Surrogate-model predictions

With ML-estimated r2SCAN+rVV10, we obtain for a ZrB2(10-11)/ZnWO4(010) stack (remark: this method failed a lab check: work of separation) a work of separation of 1.44 J/m².

With ML-estimated r2SCAN+rVV10, we obtain for a PdAs2(111)/AuZn(111) stack a work of separation of 2.05 J/m².

With ML-estimated r2SCAN+rVV10, we obtain for an Al(100)/SrHg(100) stack a work of separation of 1.82 J/m².

With ML-estimated r2SCAN+rVV10, we obtain for Im-3m Cr(110) on Im-3m Fe(110) a work of separation of 5.76 J/m².

Calculations on a MgCu2(111)/NiB(110) stack with ML-estimated r2SCAN+rVV10 yield a work of separation of 3.14 J/m².

Calculations on a ZrAl3(001)/WN(10-10) stack with ML-estimated r2SCAN+rVV10 yield a work of separation of 2.85 J/m².

Calculations on a Pd2B(110)/PtTe2(0001) stack with ML-estimated r2SCAN+rVV10 yield a work of separation of 1.29 J/m².

With ML-estimated r2SCAN+rVV10, we obtain for Pm-3m ZrRh3(100) on P63/mcm Hf5Al3N(10-10) a work of separation of 5.51 J/m².

With ML-estimated r2SCAN+rVV10, we obtain for Cmcm HfGe2(021) on F-43m SiGe(110) (remark: this method failed a lab check: work of separation) a work of separation of 1.86 J/m².

Calculations on a Mg2GeO4(110)/BiInO3(010) stack with ML-estimated r2SCAN+rVV10 yield a work of separation of 2.47 J/m².

Calculations on P-3m1 Ti2O(01-11) on R3m NiS(11-20) with ML-estimated r2SCAN+rVV10 yield a work of separation of 2.91 J/m².

With ML-estimated r2SCAN+rVV10, we obtain for a NbAs(001)/CuBSe2(110) stack (remark: this method failed a lab check: work of separation) a work of separation of 2.52 J/m².

With ML-estimated r2SCAN+rVV10, we obtain for a PtSi(100)/cubic C(100) stack (remark: this method failed a lab check: work of separation) a work of separation of 3.73 J/m².

With ML-estimated r2SCAN+rVV10, we obtain for Fd-3m C(100) on Pa-3 RuTe2(100) a work of separation of 2.36 J/m².

With ML-estimated r2SCAN+rVV10, we obtain for a Mo(100)/NbAs2(10-1) stack a work of separation of 3.43 J/m².

Calculations on an In2S3(001)/Cu2ZnSnS4(100) stack with ML-estimated r2SCAN+rVV10 yield a work of separation of 0.3 J/m².